In place of calculations or measurements, all entries below give a machine-learned model's estimate of what the named method would yield. Some random noise has been added.

System: the Pd_i defect at the boundary between Si(111) and a film of IrGe (MnP type) (remark: an idealized interface); functional: estimated r2SCAN meta-GGA; segregation energy (best interface site versus semiconductor bulk, negative values favour pile-up): -1.51 eV.
For the dopant segregation energy for an extra oxygen atom between lattice sites at the boundary between Si(111) and a film of ScSi (remark: an idealized interface), the estimated r2SCAN meta-GGA value is -1.4 eV.
In the case of an interface between Al and Si(001) containing the niobium interstitial (remark: an idealized interface), the dopant segregation energy (best interface site relative to the semiconductor interior, negative if the interface is preferred) from estimated r2SCAN meta-GGA is -1.49 eV.
Estimated r2SCAN meta-GGA segregation energy (energy change on moving the dopant from inside the semiconductor to its most stable interface site) for a substitutional sulfur atom placed at the Be-on-SiGe(001) interface (remark: an idealized interface): -1.7 eV.
Using estimated r2SCAN meta-GGA, we find that the segregation energy (best interface site versus semiconductor bulk, negative values favour pile-up) for arsenic on the Si sublattice at the interface of Si(111) with an overlayer of ZrCu5 (remark: an idealized interface) is -1.0 eV.
As for an extra silver atom between lattice sites located at the Ge(110)/VSi2 boundary (remark: an idealized interface), the segregation energy with estimated r2SCAN meta-GGA comes out at about -2.0 eV.
In the case of the Ta_i defect sitting between the a-Hf0.7Ga0.3O1.85 film and the SiGe3(001) surface (remark: an idealized interface; a learned potential made the glass), the interfacial segregation energy from estimated r2SCAN meta-GGA is -4.9 eV.
With the estimated r2SCAN meta-GGA functional, the interfacial segregation energy (energy at the preferred interface site, taking the semiconductor interior as zero) for an extra scandium atom between lattice sites in the interfacial region of Ni2Ge/Si(110) (remark: an idealized interface) works out to about -2.6 eV.
For a system consisting of interstitial tungsten at the interface between Nb3Au2 and SiGe(110) (remark: an idealized interface), the estimated r2SCAN meta-GGA bulk-to-interface segregation energy is about -3.2 eV.
